# Approximate values from a learned model for known or invented materials

Within ML-r²SCAN, Si$_{3}$Ru$_{2}$C$_{5}$ (P2/c) is found to have a bulk modulus of 267 GPa.

BaPd2F11 (I4/mcm) was studied in ML-r²SCAN, where its bulk modulus equals 42.8 GPa.

thallium phosphide (TlP) (P2$_{1}$/c) was studied in ML-r²SCAN+rVV10, where its bulk modulus equals 30.9 GPa.

Within ML-r²SCAN, Er2Pd12P7 (P-6) is found to have a bulk modulus of 158 GPa.

C30H38S12 (P-1) was studied in ML-r²SCAN+rVV10, where its bulk modulus equals 11.5 GPa.

NaCu2Sn (R-3m) was studied in ML-r²SCAN+rVV10, where its bulk modulus equals 47.7 GPa.

Ru$_{5}$Fe$_{5}$Ga$_{12}$Mn$_{2}$ (Cmmm) was studied in ML-r²SCAN, where its bulk modulus equals 157 GPa.

BiSrBaAsO$_{6}$ (P$\bar{1}$) was studied in ML-r²SCAN, where its bulk modulus equals 114 GPa.

Ag3Ge5As6 (I-4) was studied in ML-r²SCAN, where its bulk modulus equals 61 GPa.

Within ML-r²SCAN+rVV10, BiLiTe$_{2}$ (P6$_{3}$/mmc) is found to have a bulk modulus of 34.6 GPa.

Within ML-r²SCAN, V15Co6B20Ru4 (P-3m1) is found to have a bulk modulus of 285 GPa.

Al$_{3}$ZnCa$_{4}$ (P4/mmm) was studied in ML-r²SCAN, where its bulk modulus equals 39.1 GPa.

Within ML-r²SCAN, WHf$_{3}$N$_{6}$ (I2$_{1}$2$_{1}$2$_{1}$) is found to have a bulk modulus of 217 GPa.

ZrMnTe (P$\bar{3}$m1) was studied in ML-r²SCAN+rVV10, where its bulk modulus equals 45.0 GPa.

Within ML-r²SCAN, Ag$_{5}$MgSc$_{2}$ (Amm2) is found to have a bulk modulus of 87 GPa.

Ru$_{4}$Nb$_{5}$B (I4/mmm) was studied in ML-r²SCAN, where its bulk modulus equals 243 GPa.